Rough figures, taken from calculations and perturbed at random.

The approximate hybrid DFT (HSE06) association energy for neutral pair from neutral constituents (positive if bound) for a complex of aluminum substituting for germanium and hydrogen in an interstitial position in rutile GeO2 is 3.82 eV.
In the approximate hybrid DFT (HSE06) description of O on C's site next to interstitial O in 4H-SiC (P63mc), the association energy for neutral pair from neutral constituents (positive if bound) is 4.49 eV.
The predicted association energy for neutral pair from neutral constituents (positive if bound) for a complex of sulfur substituting for carbon and a vacant carbon site in 4H-CSi, using approximate hybrid DFT (HSE06), is 3.51 eV.
The approximate hybrid DFT (HSE06) data give the association energy for neutral pair from neutral constituents (positive if bound) for a complex of carbon substituting for aluminum and silicon substituting for aluminum in alpha-Al2O3 as 3.85 eV.
Using approximate hybrid DFT (HSE06), we find that the association energy for neutral pair from neutral constituents (positive if bound) for a complex of a gallium-on-arsenic antisite defect and hydrogen in an interstitial position in zinc-blende AsGa (F-43m) is 2.14 eV.
The value we adopt for the approximate hybrid DFT (HSE06) association energy for neutral pair from neutral constituents (positive if bound) of a complex of titanium substituting for gallium and zinc substituting for gallium in beta-Ga2O3 (C2/m) is 3.14 eV.
For reference, the approximate hybrid DFT (HSE06) association energy for neutral pair from neutral constituents (positive if bound) for Ga on Al's site next to Ge on Al's site in α-Al2O3 (R-3c) is -0.19 eV.
The approximate hybrid DFT (HSE06) result for the association energy for neutral pair from neutral constituents (positive if bound) of a complex of an arsenic substitutional and a germanium substitutional in C (Fd-3m) is about -1.98 eV.
For a complex of carbon substituting for nitrogen and indium substituting for gallium in wurtzite GaN, the association energy for neutral pair from neutral constituents (positive if bound) at the approximate hybrid DFT (HSE06) level of theory is about 0.4 eV.
In approximate hybrid DFT (HSE06), the association energy for neutral pair from neutral constituents (positive if bound) associated with a complex of strontium substituting for lanthanum and zirconium substituting for lanthanum in hexagonal La2O3 (remark: a level of Zr_La(0) may be missing) is about 4.62 eV.
Going by approximate hybrid DFT (HSE06), the association energy for neutral pair from neutral constituents (positive if bound) for a complex of carbon substituting for oxygen and zinc substituting for gallium in monoclinic Ga2O3 should be about 1.6 eV.
Entry for C on As's site next to C on As's site in zinc-blende GaAs (F-43m): approximate hybrid DFT (HSE06) association energy for neutral pair from neutral constituents (positive if bound) = -0.82 eV.
